# Approximate values from a learned model for real and hypothetical materials (not calculations)

With ML-r2SCAN, we obtain for orthorhombic Nb3PdP2 (space group No. 26) a ΔE_f of -0.87 eV/atom.